| crystal | space group | case | theory | remark | result |
|---|---|---|---|---|---|
| Cu16 Mo9 V8 | P4/mmm | molybdenum–vanadium anti-site defect pair, charge: 0 | ML-r²SCAN | - | energy cost of swapping two nearby atoms -0.26 eV |
| CaWO₄(001) (scheelite structure)/Cd(0001) interface | - | - | ML-r2SCAN+rVV10 with HSE06 band edges | - | ΦBn 0.90 eV |
| a-Zn₀.₇Ga₀.₁₃Mg₀.₀₉W₀.₀₈Ox | - | - | ML-r2SCAN+rVV10 | a learned potential made the glass | Young's modulus E 90 GPa |
| Fm-3m KCl(110) on P42/mnm Bi2MgO6(110), fit 2 | - | - | ML-r2SCAN+rVV10 | this method failed a lab check | work of separation 0.64 J/m² |
| Al1 O3 Si1 | P-31m | oxygen-site carbon | ML-HSE06 | further charges may be stable | (-1/0) acceptor level above the valence band 2.68 eV |
| La1 Sb1 Sr1 Te1 | R3m | antimony-site carbon, under the most favorable growth conditions for the defect | ML-r2SCAN+rVV10 with HSE06 band edges | further charges may be stable | formation energy with the Fermi level at midgap 1.91 eV |
| LiF(110) (rock salt structure)/Zr(0001) interface | - | - | ML-r2SCAN+rVV10 with HSE06 band edges | - | ΦBn 4.64 eV |
| a-Si–Se (42 at.% Si and 58 at.% Se) | - | - | ML-r2SCAN+rVV10 | a learned potential made the glass | mass per unit volume 3.20 g/cc |
| P5 Ti1 | P2₁/m | neutral vacant titanium site, in the titanium-rich limit | ML-r²SCAN | - | formation energy 4.06 eV |
| As1 In1 S2 Te1 | P-1 | - | ML-r2SCAN+rVV10 | - | total (electronic + ionic) dielectric constant 16.0 |
| ordered Ba₁.₅Sr₀.₅ZrTa₂O₉ | P-1 | - | ML-r²SCAN | without LO-TO splitting | ω_max(Γ) 873 cm^-1 |
| (010)-oriented O6 Te2 Th1 surface | Pbcn | - | an ML model of the study of adsorption in HSE06 (starting from r2SCAN's structures) | - | HSE06 adsorption energy of OH 1.89 eV |
| Cs1 Mg1 Sb1 Se1 Sr1 | Cmc2₁ | - | ML-r2SCAN+rVV10 | - | hole mass 0.78 m_0 |
| amorphous SiO₂/HfO₂ stack with an oxide layer whose cations are 75% strontium and 25% phosphorus | - | - | ML-r²SCAN | a learned potential made the glass; this method failed a lab check; the HfO2 is largely crystalline | ΔVt -0.944 V |
| FeIn2O4 | I41/amd | (101) surface | ML-r2SCAN+U | - | surface energy γ 1.02 J/m² |
| HgCdRe2O8 | C2/m | - | ML-HSE06 | - | predicted band-gap energy 3.94 eV |
| Rh | Fm-3m | dilute Bi solute | ML-r²SCAN | - | solution energy E_sol (elemental solute reference) 0.99 eV |
| Th2Ge2SiTe | Cmm2 | - | ML-r²SCAN | - | predicted band-gap energy 0.00 eV |
| Mg1 Mn6 Sb1 | P4/mmm | - | ML-r²SCAN | - | shear modulus of elasticity 44.5 GPa |
| Ba3 La2 Se14 Ti1 | Pm-3m | - | ML-r2SCAN+rVV10 | without LO-TO splitting | ω_max(Γ) 278 cm^-1 |
| Ta3V3NiRh | Pmmm | - | ML-r²SCAN | - | average linear thermal expansion coefficient at room temperature 6.7 ×10⁻⁶ K⁻¹ |
| Br1 H1 Mn1 O1 | C2/m | - | ML-r2SCAN+U | - | formation energy -1.40 eV atom⁻¹ |
| Si₀.₉Lu₀.₁O₁.₉₅–1L WS₂ interface | - | - | ML-r2SCAN with hybrid band edges | a learned potential made the glass; this method failed a lab check | ΔEc (Si₀.₉Lu₀.₁O₁.₉₅ minus WS₂) 2.55 eV |
| Al₀.₉La₀.₁O₀.₉₁N₀.₃₉–4H-SiC interface | - | - | ML-r2SCAN with hybrid band edges | a learned potential made the glass; this method failed a lab check | ΔEc (Al₀.₉La₀.₁O₀.₉₁N₀.₃₉ minus 4H-SiC) 0.73 eV |